Estimates for ideal, clean interfaces

Within estimated r2SCAN+rVV10, the Ca(111) [Fm-3m]/Nd2O2Se(0001) [P-3m1] interface (remark: this method failed a lab check: work of separation) is found to have a work of separation of 1.51 J/m².
Within estimated r2SCAN+rVV10, Fd-3m YRh2(111) on P63mc BeO(0001)B (remark: this method failed a lab check: work of separation) is found to have a work of separation of 2.75 J/m².
Within estimated r2SCAN+rVV10, the Ta4N5(001) [I4/m]/InTe(100) [Fm-3m] interface is found to have a work of separation of 1.18 J/m².
the VN(100) [Fm-3m]/MgS(100) [Fm-3m] interface was studied in estimated r2SCAN+rVV10 (remark: this method failed a lab check: work of separation), where its work of separation equals 0.54 J/m².
Within estimated r2SCAN+rVV10, I-4 Zr3Te(110) on Pm-3m TaIr3(100) is found to have a work of separation of 5.8 J/m².
the NiGe(001) [Pnma]/KBr(100) [Fm-3m] interface was studied in estimated r2SCAN+rVV10 (remark: this method failed a lab check: work of separation), where its work of separation equals 0.33 J/m².
Within estimated r2SCAN+rVV10, the Sb(01-15) [R-3m]/NbIr3(110) [Pm-3m] interface is found to have a work of separation of 3.1 J/m².
the KSmS2(10-14) [R-3m]/InP(100) [F-43m] interface was studied in estimated r2SCAN+rVV10, where its work of separation equals 0.74 J/m².
the GaS(0001) [P63/mmc]/RbLaO2(0001) [R-3m] interface was studied in estimated r2SCAN+rVV10, where its work of separation equals 0.21 J/m².
the Ru(10-11) [P63/mmc]/AcH2(111) [Fm-3m] interface was studied in estimated r2SCAN+rVV10, where its work of separation equals 2.95 J/m².
Within estimated r2SCAN+rVV10, the interface between Pd(001) and tungsten carbide-structured MoC(10−11) (remark: this method has passed no lab check, and failed one on pairs that react) is found to have a work of separation of 4.33 J/m².
the Mg(0001) [P63/mmc]/Sr3SiO5(110) [P4/ncc] interface was studied in estimated r2SCAN+rVV10 (remark: this method failed a lab check: work of separation), where its work of separation equals 0.71 J/m².